# Learned estimates of DFT results for real and hypothetical materials (not first-principles results)

formula	space group	method	remark	result
Zr4Al8Ag5Au	C222	ML-r2SCAN	-	Debye temperature 379 K
monoclinic YZr4N4	Cm	ML-r2SCAN+rVV10	-	total DOS at the Fermi energy calculated with SOC 0.338 per eV per atom
monoclinic Hf3W3Se5S11	C2	ML-r2SCAN	-	r²SCAN bandgap excluding SOC 1.16 eV
tetragonal MgZrAs	P4/nmm	ML-r2SCAN	-	cohesive energy 4.25 eV/atom
Zr3Ag4Zn2	Cccm	ML-r2SCAN+rVV10	-	L* 84.8
LaNiZnGe2	P4/nmm	ML-r2SCAN	-	opaque-surface solar absorptance α_sol 45.2 %
orthorhombic Ba8Fe8O23	Ama2	ML-r2SCAN	-	Weiss temperature θW -353 K
trigonal La6Ti3O14	P3	ML-r2SCAN shifted to the HSE06 gap	-	ideal solar cell efficiency η (thickness L = 0.5 μm, direct absorption) 25.7 %
tetragonal TlIr2F11	I4/mcm	ML-r2SCAN shifted to the HSE06 gap	-	RI at 589 nm 1.84
non-crystalline Sn14.7In7.5W7.2Ga3.3O67.3	-	ML-r2SCAN with HSE06's shift	a learned potential made the glass; this method failed a lab check	refractive index at a wavelength of 633 nm 2.035
monoclinic Hf7Sc2Ti4N12	P21/m	ML-r2SCAN	-	phonon contribution to the Helmholtz free energy (T = 298 K) 39 meV atom⁻¹
tetragonal SrY2Ru	P4/mmm	ML-r2SCAN	-	interband part of Im ε(ω) at a photon energy of 2 eV 13.4